# Learned estimates of DFT results for known or invented materials (not calculations)

Q: What does ML-r2SCAN give for rhombohedral Ba7GeB6O18 [R-3, no. 148]?
A: The estimated electronic band gap is 4.67 eV.